# ML estimates for known or invented materials (not calculations)

Q: What does ML-r²SCAN give for Zr₄GeZnC₂ (space group I-4)?
A: The ε″ (interband, 0.5 eV) is 51.

Task: estimate the ML-r²SCAN result for Ca₂Pt₆B (space group Pmn2₁).
Answer: ε″ (interband, 0.5 eV) 48

Q: What does ML-r²SCAN give for Ca₂Zr₃Pt₂ (space group C2/m)?
A: The ε″ (interband, 0.5 eV) is 56.

Q: What does ML-r²SCAN give for Rh2TiTe6 (space group P-3m1)?
A: The ε″ (interband, 0.5 eV) is 39.0.

Task: estimate the ML-r²SCAN result for Ba₂CaAu₄Sb₃ (space group P-4m2).
Answer: ε″ (interband, 0.5 eV) 28.5

Q: What does ML-r²SCAN give for Mg₆RhCu₅ (space group Cmmm)?
A: The ε″ (interband, 0.5 eV) is 106.

Q: What does ML-r2SCAN+rVV10 give for YCBr (space group C2/m)?
A: The ε″ (interband, 0.5 eV) is 3.70.

Q: What does ML-r²SCAN give for Ti₃Ir₂Si₃ (space group Cmcm)?
A: The ε″ (interband, 0.5 eV) is 53.

Task: estimate the ML-r²SCAN result for BaPdZn₁₁ (space group C2/m).
Answer: ε″ (interband, 0.5 eV) 125

Task: estimate the ML-r²SCAN result for MgLa₅ (space group P-62m).
Answer: ε″ (interband, 0.5 eV) 113

Q: What does ML-r²SCAN give for Hf₈CAs₃Se₄ (space group R-3m)?
A: The ε″ (interband, 0.5 eV) is 47.

Task: estimate the ML-r²SCAN result for TaSc₂B₄ (space group Immm).
Answer: ε″ (interband, 0.5 eV) 24.6